A fitted model's guesses for materials that may not exist (not first-principles results):

At the ML-r²SCAN level, monoclinic Na2LiB5As2O14 (space group P21/m) shows a DOS effective mass m_d* of the conduction band of 0.87 m₀.
According to ML-r²SCAN, FeGe16Si6O44(PO4) (space group P1) has a DOS effective mass m_d* of the conduction band of 13.3 m₀.
At the ML-r2SCAN+rVV10 level, trigonal ordered Ba1.5Sr0.5MgSb2 (space group P-3m1) shows a DOS effective mass m_d* of the conduction band of 0.69 m₀.
At the ML-r²SCAN level, rhombohedral KGdTe2 (space group R-3m) shows a DOS effective mass m_d* of the conduction band of 1.46 m₀.
At the ML-r²SCAN level, monoclinic BaInNbO5 (space group C2/c) shows a DOS effective mass m_d* of the conduction band of 0.62 m₀.
At the ML-r²SCAN level, cubic KTl2GaF6 (space group Fm-3m) shows a DOS effective mass m_d* of the conduction band of 1.12 m₀.
According to ML-r2SCAN+rVV10, orthorhombic NbICl3 (space group Immm) has a DOS effective mass m_d* of the conduction band of 4.2 m₀.
At the ML-r2SCAN+rVV10 level, Ba5SrO6 (space group C2/m) shows a DOS effective mass m_d* of the conduction band of 1.06 m₀.
According to ML-r²SCAN, monoclinic Tl2Cr2SnS6 (space group C2/m) has a DOS effective mass m_d* of the conduction band of 1.70 m₀.
According to ML-r²SCAN, monoclinic Gd3Si2O8Br (space group C2/c) has a DOS effective mass m_d* of the conduction band of 26.2 m₀.
At the ML-r2SCAN+U+rVV10 level, Sr2ZnCoO4 (space group P3121) shows a DOS effective mass m_d* of the conduction band of 0.39 m₀.
According to ML-r2SCAN+rVV10, orthorhombic Ba2BiCl (space group Cmce) has a DOS effective mass m_d* of the conduction band of 0.61 m₀.
At the ML-r2SCAN+rVV10 level, C20H24Y2O14Rb2 (space group P-1) shows a DOS effective mass m_d* of the conduction band of 6.9 m₀.
At the ML-r²SCAN level, hexagonal Y2OSeF2 (space group P63/m) shows a DOS effective mass m_d* of the conduction band of 3.1 m₀.
At the ML-r2SCAN+rVV10 level, trigonal ordered W0.5Mo0.5OF (space group P31c) shows a DOS effective mass m_d* of the conduction band of 3.0 m₀.
At the ML-r2SCAN+rVV10 level, monoclinic K2PbSe2 (space group P21/c) shows a DOS effective mass m_d* of the conduction band of 1.01 m₀.